Surrogate-model predictions for possibly hypothetical materials

When Al$_{2}$Au$_{2}$Se$_{3}$S (C2) is calculated with ML-r²SCANh, the ε$_{inf}$ is 6.10.